Surrogate-model predictions

When the Ti-Si pair (Ti_Ga–Si_As) in gallium arsenide (GaAs) is calculated with estimated HSE06 (remark: shallow levels aren't counted), the acceptor ionization energy (0/1-) is 1.15 eV.
When Cd on Al's site next to Ti on Al's site in α-Al2O3 [R-3c] is calculated with ML-HSE06 (remark: shallow levels aren't counted), the (1-/2-) double acceptor level above the valence band is 6.75 eV.
We ran surrogate HSE06 on the F-In pair (F_i–In_Zr) in monoclinic ZrO2 [P2_1/c] (remark: shallow levels aren't counted) and found that its (0/2-) transition level above the valence band is 1.69 eV.
We ran ML-predicted HSE06 on Ga on Mg's site next to interstitial Mn in MgO [Fm-3m] (remark: shallow levels aren't counted) and found that its (2+/1+) double donor level above the valence band is 4.05 eV.